| formula | space group | case | method | remark | result |
|---|---|---|---|---|---|
| Al₂HfNi | #216 | - | ML-r2SCAN, from the Fermi surface | - | directionally averaged Drude plasma energy 2.30 eV |
| interface of KTaO₃ with NaSbO₃ on a (001) SrTiO₃ substrate | - | - | an ML model of a dielectric-dependent hybrid + spin-orbit coupling | this method failed a lab check | ΔEv (first layer relative to the second layer) 0.53 eV |
| BaGeTe2 | P4/mmm | - | ML-r2SCAN+rVV10 | - | predicted VBM–CBM gap 0.67 eV |
| Sn3SiO5 | P21 | Bi on Si's site | an ML model of the study of a defect (r2SCAN, against HSE06's band edges, with one trapped carrier's self-interaction removed) | further charges may be stable | defect formation energy for a midgap Fermi level, minimized over the allowed atomic chemical potentials 1.64 eV |
| O₁₄Ta₂Te₂W | #2 | - | ML-r2SCAN+rVV10 | - | modulus of elasticity in shear 102 GPa |
| Co₆PPt₂SbZn₃ | #187 | - | ML-r2SCAN+rVV10 | - | predicted VBM–CBM gap 0.00 eV |
| IrTe₂/monolayer BiOBr | - | - | ML-r2SCAN+rVV10 | - | work of adhesion W_adh for rigid separation 0.23 J/m^2 |
| glassy Si₀.₈₂Ca₀.₁₈O₁.₆₆₁N₀.₁₀₆ | - | - | ML-r2SCAN with HSE06's shift | a learned potential made the glass; this method failed a lab check | predicted optical band gap Eg from the Tauc plot 6.40 eV |
| glassy 80.9SnO₂-12.8ZrO₂-6.4In₂O₃ (mol%) | - | - | ML-r2SCAN+rVV10 | a learned potential made the glass | E_form -1.97 eV/atom |
| Au₂Co₂Nb₃ | #139 | - | ML-r2SCAN meta-GGA | - | modulus of elasticity in shear 50 GPa |
| F₉Mg₅Pt₂Sb₃ | #140 | diffusion of interstitial F, ion charge: -1, path: the easiest | ML-HSE06 on a learned potential's paths | - | migration energy ΔEm 0.49 eV |
| SrN₆(113)/HfS₃(001) junction | - | - | ML-r2SCAN+rVV10 | this method failed a lab check | work of separation per unit area 0.23 J/m^2 |
| GeN₄₀Nb₃₉ | #8 | Va(N)⁰, N-rich | ML-r2SCAN meta-GGA | - | formation enthalpy 0.53 eV |
| amorphous Nb32Sc30Ta22Ti16 oxide | - | - | ML-r2SCAN meta-GGA | a learned potential made the glass | static k value 22.5 |
| Y2Rh3In5 | Cmc21 | - | ML-r2SCAN meta-GGA | - | bulk modulus B 102 GPa |
| VTe₂/monolayer MoTe₂ | - | - | ML-r2SCAN+rVV10 with HSE06 band edges | this method failed a lab check | electron injection barrier 1.02 eV |
| CaHfAs3HIr7 | P4/mmm | - | ML-r2SCAN meta-GGA | - | E_form -0.45 eV/atom |
| amorphous Ba8Se82S10 | - | - | ML-r2SCAN+rVV10 | a learned potential made the glass | Young's modulus of elasticity 13.5 GPa |
| CsN₂₄Sb₆Ti₁₅ | #162 | - | ML-r2SCAN+rVV10 | - | modulus of elasticity in shear 38.8 GPa |
| interface of In₀.₁₈₇₅Al₀.₈₁₂₅As₀.₅₆₂₅Sb₀.₄₃₇₅ with In₀.₉₃₇₅Al₀.₀₆₂₅As₀.₃₁₂₅P₀.₆₈₇₅ on a (001) GaAs substrate | - | - | ML-HSE06 + spin-orbit coupling | this method failed a lab check | ΔEc (second layer relative to the first layer) -0.31 eV |
| amorphous Ag55Al45 oxide | - | - | ML-r2SCAN+rVV10 | a learned potential made the glass | E_form -1.98 eV/atom |
| NiSSi | #29 | - | ML-r2SCAN meta-GGA | - | static dielectric constant 29.4 |
| interface of ZnS₁₋ₓTeₓ (x = 0.375) with GaAs on a (001) GaAs substrate | - | - | ML-HSE06 + spin-orbit coupling | this method failed a lab check | ΔEc (second layer relative to the first layer) -0.26 eV |
| amorphous Si65Hf35 oxynitride with 48% N | - | - | ML-r2SCAN with HSE06's shift | a learned potential made the glass; this method failed a lab check | predicted optical band gap Eg from the Tauc plot 4.08 eV |
| Hf3ZrN | C2/m | - | ML-r2SCAN meta-GGA | - | orientation-averaged linear expansion coefficient α(300 K) 6.3 ppm/K |
| BiN | P63mc | N vacancy | ML-r2SCAN meta-GGA | further charges may be stable | (+/0) charge transition level above the VBM 0.69 eV |
| Cu with H in solid solution (500 K) | - | - | ML-r2SCAN meta-GGA | - | grain boundary segregation free energy -0.22 eV |
| GaLiO₄Zr | #91 | - | ML-HSE06 with spin-orbit coupling where it matters | - | electron band mass 0.58 m0 |
| amorphous Si0.8La0.2Po1.16N0.5 on Si | - | - | ML-r2SCAN with hybrid band edges | a learned potential made the glass; this method failed a lab check | electron barrier height 0.88 eV |
| RuO₂(100) (rutile structure) covered by Mg(0001) | - | - | ML-r2SCAN+rVV10 | this method failed a lab check | interface separation energy 4.14 J/m^2 |
| glassy 50In₂O₃-31.8Ga₂O₃-18.2WO₃ (mol%) | - | - | ML-r2SCAN+rVV10 | a learned potential made the glass | E_form -1.92 eV/atom |
| LiInSe2 | I-42d | (110) surface | an ML model of the study of adsorption in HSE06 (starting from r2SCAN's structures) | - | HSE06-calculated hydrogen adsorption energy ΔE_H 0.78 eV |